Surrogate-model predictions for known or invented materials:

- Sr₃Ga₂N₄ [No. 15], (100) face, from the bulk band edges: ML-DFT-r2SCAN ionization energy 2.00 eV
- Rb₂Al₂Sb₃ [No. 61]: ML-DFT-HSE06 electronic permittivity 7.86
- YAsO4 [I41/amd], Cl on O's site, in the growth that favours it most: ML-r²SCAN with HSE06 band edges (remark: further charges may be stable) formation energy with Fermi level in mid gap 2.40 eV
- rubidium dibromoiodide [No. 62], (010) face: ML-r²SCAN+rVV10 ionization energy 6.23 eV
- monolayer PtS2 on Cr(100): ML-r²SCAN+rVV10 unrelaxed work of separation 5.23 J/m²
- Pm-3m MgAu(110) on I4/mmm Bi2O2Se(101): ML-r²SCAN+rVV10 with HSE06 band edges (remark: this method failed a lab check) electron barrier -0.63 eV
- ordered HgAs₁.₅P₀.₅ [No. 5]: ML-DFT-r2SCAN hole mass 0.39 m_e
- CaGd₂Be₂Al₂O₉ [No. 33], T = 300 K: ML-DFT-r2SCAN isotopically pure lattice thermal conductivity 3.4 W/(m K)